hexagonal CoMoSe4 (#187); ML-r²SCAN and r²SCAN+rVV10; index of refraction (n) 4.1
rhombohedral BiScO3 (#148); ML-DFT-r2SCAN; index of refraction (n) 2.3
monoclinic CoBO3 (#15); ML-DFT-HSE06; index of refraction (n) 2.3
trigonal Ca3Mg2S10O30 (#162); ML-HSE06, on the structure from r²SCAN, of the electrons alone, at long wavelengths; index of refraction (n) 1.53
monoclinic AgMn(TeO4)2 (#12); ML-DFT-HSE06; index of refraction (n) 2.1
orthorhombic Sr3BeGeN4 (#52); ML-DFT-r2SCAN; index of refraction (n) 2.3
CdGeN2 (Pna21); ML-DFT-r2SCAN; index of refraction (n) 2.5
monoclinic BaBiAlSe4 (#11); ML-r²SCAN and r²SCAN+rVV10; index of refraction (n) 2.8
monoclinic Tb4TeSO4 (#14); ML-r²SCANh, of the electrons alone, at long wavelengths; index of refraction (n) 2.3
BS (R-3m); ML-DFT-HSE06; index of refraction (n) 2.4
CrO(TeO3) (P21/c); ML-DFT-HSE06; index of refraction (n) 2.3
rhombohedral Ca3Lu4O9 (#146); ML-DFT-HSE06; index of refraction (n) 1.9
SrMgFe2O4 (R-3c); ML-HSE06, on the structure from r²SCAN, of the electrons alone, at long wavelengths; index of refraction (n) 2.0
Na3WO3F3 (R3); ML-DFT-r2SCAN; index of refraction (n) 1.55
Lu3AlO6 (Cmc21); ML-DFT-r2SCAN; index of refraction (n) 1.9
triclinic InS (#1); ML-r²SCAN and r²SCAN+rVV10; index of refraction (n) 2.8
rhombohedral Lu6TeO12 (#148); ML-HSE06, on the structure from r²SCAN, of the electrons alone, at long wavelengths; index of refraction (n) 1.9
Sr4AgTlO6 (Cmcm); ML-DFT-HSE06; index of refraction (n) 2.1
rhombohedral SrNiAl4O8 (#160); ML-DFT-HSE06; index of refraction (n) 1.8
hexagonal ScNb3O6 (#193); ML-HSE06, of the electrons alone, at long wavelengths; index of refraction (n) 2.9
Tl2Mo3O7 (P-1); ML-r²SCAN, of the electrons alone, at long wavelengths; index of refraction (n) 2.6
orthorhombic BaZnGeS4 (#43); ML-r²SCAN, of the electrons alone, at long wavelengths; index of refraction (n) 2.2
N4Te3S3 (R3m); ML-r²SCAN and r²SCAN+rVV10; index of refraction (n) 3.3
beta-BaZr(PO4)2; ML-DFT-HSE06; index of refraction (n) 1.7
hexagonal Ra4Nb2O9 (#176); ML-DFT-r2SCAN; index of refraction (n) 2.0
monoclinic Y3LuC2O10 (#15); ML-r²SCANh, of the electrons alone, at long wavelengths; index of refraction (n) 1.8
monoclinic MgBe3Te4 (#4); ML-DFT-HSE06; index of refraction (n) 2.5
triclinic BeTi2O5 (#2); ML-r²SCANh, of the electrons alone, at long wavelengths; index of refraction (n) 2.2
orthorhombic K2MgBiAs (#36); ML-r²SCAN and r²SCAN+rVV10; index of refraction (n) 2.8
tetragonal Pd2SnO6 (#136); ML-r²SCAN+U, of the electrons alone, at long wavelengths; index of refraction (n) 3.2
hexagonal Cs6MgS4 (#186); ML-DFT-HSE06; index of refraction (n) 1.9
cubic Rb3PO4 (#217); ML-DFT-HSE06; index of refraction (n) 1.53